- Sr5Mg2Hg6Sb32P8 (Cmc2_1): ML-HSE06 hybrid DFT estimated VBM–CBM gap 0.65 eV
- RbFeBr4 (Pnna): ML-r2SCAN+U+rVV10 and HSE06 electronic contribution to the dielectric constant 3.16
- AlZn2Ag2Ge(1 0 0) (Pmmm): ML-r2SCAN meta-GGA specific surface energy 0.66 J m⁻²
- Ag2BeSiS4(0 1 0) (Pc): ML-r2SCAN+rVV10 ionization potential (IP) 6.23 eV